Estimated by a model fitted to DFT

At the ML-predicted r2SCAN+rVV10 level, Fm-3m MgO(100) on Pm-3m CsHgF3(100) shows an interfacial work of separation of 1.03 J/m². At the ML-predicted r2SCAN+rVV10 level, Cmc21 HfGeTe4(010) on Fd-3m Ge(110) shows an interfacial work of separation of 0.64 J/m². According to ML-predicted r2SCAN+rVV10, In₆S₇(100) on SrMg₂As₂(0001) has an interfacial work of separation of 0.68 J/m². At the ML-predicted r2SCAN+rVV10 level, Fe(110) on top of Na₂O(110) (remark: this method failed a lab check: a work of adhesion's change between two substrates) shows an interfacial work of separation of 1.43 J/m². At the ML-predicted r2SCAN+rVV10 level, cubic NbN(100) on tetragonal GeO₂(101) (remark: this method failed a lab check: work of separation) shows an interfacial work of separation of 2.48 J/m². According to ML-predicted r2SCAN+rVV10, P-62m Pt2Ge(10-10) on Fm-3m Ag(110) has an interfacial work of separation of 2.41 J/m². At the ML-predicted r2SCAN+rVV10 level, P42/mnm CrO2(100) on P63/mmc CuAlO2(10-10) (remark: this method failed a lab check: work of separation) shows an interfacial work of separation of 1.26 J/m². At the ML-predicted r2SCAN+rVV10 level, Fm-3m Co2FeAl(111) on P-6m2 WN(10-10) shows an interfacial work of separation of 3.21 J/m².